Estimated by a model fitted to DFT

Calculations on the first-neighbour pair formed by the Zr_Al substitutional defect and Cu at an interstitial site in α-Al2O3 with surrogate HSE06 yield a fixed-charge binding energy (q = +3) of -0.69 eV.

With ML-r2SCAN, we obtain for the interstitial In atom with charge +3 in HfO2 [Pca21] (polar orthorhombic) a kinetic barrier to long-range diffusion of 2.11 eV.